At the ML-r²SCAN+U level, KNa4CoO4 [Pbca] shows a m_h* of 30.6 m0. At the ML-r2SCAN meta-GGA level, Mo2BaK2O8 [R-3m, rhombohedral] shows a formation energy from the elements of -2.52 eV per atom. According to ML-r²SCAN+rVV10 with HSE06 band edges, the bismite-type Bi2O3 (−101)–Mo (110) interface has a Schottky barrier to the conduction band of 1.19 eV. According to an ML model of a dielectric-dependent hybrid with spin–orbit coupling, the PbZrO3–Sr0.5Pb0.5Zr0.75Sn0.25O3 heterointerface, (001) orientation, at the in-plane lattice constant of PbZrO3 (remark: this method failed a lab check) has a barrier height for electrons going from PbZrO3 to Sr0.5Pb0.5Zr0.75Sn0.25O3 of 0.82 eV.